calcium oxide (Fm-3m, No. 225), N substitutional on O by ML-PBE0 (remark: further charges may be stable) -> transition level above valence band (0/-1) 2.82 eV
cadmium peroxide (I4/mmm, No. 139), C substitutional on O by ML-DD-RSH-CAM (remark: further charges may be stable) -> transition level above valence band (0/-1) 3.72 eV
ZnCoF6 (R-3), F vacancy by ML-r2SCAN with HSE06 band edges (remark: further charges may be stable) -> transition level above valence band (0/-1) 3.47 eV
barium calcium tungstate (I4/m, No. 87), K substitutional on Ba by ML-DD-RSH-CAM (remark: further charges may be stable) -> transition level above valence band (0/-1) 1.84 eV
CaAl4S7 (Pmn2_1, No. 31), Li substitutional on Ca by ML-hybrid DFT (HSE06) (remark: further charges may be stable) -> transition level above valence band (0/-1) 0.85 eV
KNd2NbO6 (P2_1/c, No. 14), native O interstitial by ML-r2SCAN with HSE06 band edges (remark: further charges may be stable; 4f levels left out) -> transition level above valence band (0/-1) 2.27 eV
NaLiRuO3 (C2/m, No. 12), missing Na atom by ML-hybrid DFT (HSE06) (remark: further charges may be stable) -> transition level above valence band (0/-1) 0.53 eV
Zn2GaO2N (Cmc2_1, No. 36), N-on-O antisite defect by ML-hybrid DFT (HSE06) (remark: further charges may be stable) -> transition level above valence band (0/-1) 1.08 eV
Mg4HgCd4S9 (P3m1, No. 156), Li substitutional on Hg by ML-r2SCAN+rVV10 with HSE06 band edges (remark: further charges may be stable) -> transition level above valence band (0/-1) 0.35 eV
Ga2(CN2)3 (R-3c, No. 167), Pd substitutional on C by ML-r2SCAN with HSE06 band edges (remark: further charges may be stable) -> transition level above valence band (0/-1) 2.26 eV
Ag2ZnSnS4 (I-4), Nb on Sn's site by ML-r2SCAN with HSE06 band edges (remark: further charges may be stable) -> transition level above valence band (0/-1) 1.83 eV
chalcopyrite BeGeN2, Cr substitutional on Be by ML-DD-RSH-CAM (remark: further charges may be stable) -> transition level above valence band (0/-1) 4.44 eV